Crystal & Space group & Case & Method & Result \\
\hline
Ca$_2$NbCrO$_6$ & P2$_1$/c, No. 14 & - & ML-r2SCAN+U & characteristic Debye temperature Θ 695 K \\
ordered Na$_{1.5}$Li$_{0.5}$HfS$_3$ & C2/m, No. 12 & P$_{S}$ center & ML-r2SCAN, against HSE06's band edges & energy separation between the deepest defect level and the nearest band edge 1.16 eV \\
Tl3Li2CrF9 & P-3m1 & - & ML-HSE06 & estimated E$_{gap}$ with SO coupling 3.03 eV \\
Li$_5$MgS$_4$ & Immm, No. 71 & - & ML-r2SCAN & reflectivity for light of wavelength 633 nm 8.9 % \\
Sr3TeO4Br2 & Amm2 & - & ML-r2SCAN & estimated a$_V$ (lowest direct gap) 0.34 eV \\
SrZnSn2 & P21/m & - & ML-r2SCAN & ratio of absorption cross-section to particle volume for a small sphere suspended in water at wavelengths of 400 to 700 nm 12.7 μm²/μm³ \\
MgWB$_4$ & I$\bar{4}$m2, No. 119 & - & ML-r2SCAN & reflectivity at the dip 36.8 % \\
Te$_{16}$H$_{20}$N$_{10}$O$_4$S$_2$Co & P$\bar{1}$, No. 2 & - & ML-r2SCAN+rVV10 shifted to the HSE06 gap & birefringence at a wavelength of 589 nm 0.50 \\
Ba$_6$IrAg$_2$Au & P2$_1$/c, No. 14 & - & ML-r2SCAN & abs(P(E$_F$)) 8.5 % \\
BaPdS$_2$(110)/BaNb$_7$O$_9$(001) junction & - & - & ML-r2SCAN+rVV10 & closest atomic contact across the interface 2.68 angstrom \\
Sb(NH$_3$)$_3$F$_5$ & P2$_1$/c, No. 14 & - & ML-r2SCAN+rVV10 & estimated direct band gap with SOC 5.42 eV \\
Ca$_3$P & Pnma, No. 62 & - & ML-r2SCAN+rVV10 & reflectivity for light of wavelength 450 nm 28.3 % \\